Predictions of a model fitted to DFT for possibly hypothetical materials:

We ran ML-r2SCAN+rVV10 on a (210) slab of V3S2C [P4132] and found that its work function is 4.27 eV.
We ran ML-r²SCAN on a (210) slab of V6RhIr [Pm-3] and found that its work function is 4.31 eV.